# Machine-learning estimates for possibly hypothetical materials

monolayer TiS3 on As(01-12) | ML-r2SCAN+rVV10 with HSE06 band edges (remark: this method failed a lab check) | electron barrier 0.3 eV
VSe<sub>2</sub>–single-layer WSi<sub>2</sub>N<sub>4</sub> interface | ML-r2SCAN+rVV10 with HSE06 band edges (remark: this method failed a lab check) | electron barrier 2.2 eV
RhTe<sub>2</sub>–single-layer HfS<sub>2</sub> interface | ML-r2SCAN+rVV10 with HSE06 band edges (remark: this method failed a lab check) | electron barrier 0.3 eV
Pt(100)–single-layer MoSi<sub>2</sub>N<sub>4</sub> interface | ML-r2SCAN+rVV10 with HSE06 band edges (remark: this method failed a lab check) | electron barrier 1.3 eV
monolayer SnS2 on Zr(0001) | ML-r2SCAN+rVV10 with HSE06 band edges (remark: this method failed a lab check) | electron barrier 1.1 eV
HfN(100)–single-layer SnS<sub>2</sub> interface | ML-r2SCAN+rVV10 with HSE06 band edges (remark: this method failed a lab check) | electron barrier 0.2 eV
PdBi<sub>2</sub>–single-layer ZrS<sub>2</sub> interface | ML-r2SCAN+rVV10 with HSE06 band edges (remark: this method failed a lab check) | electron barrier 0.3 eV
monolayer h-BN on Sb(0001) | ML-r2SCAN+rVV10 with HSE06 band edges (remark: this method failed a lab check) | electron barrier 3.1 eV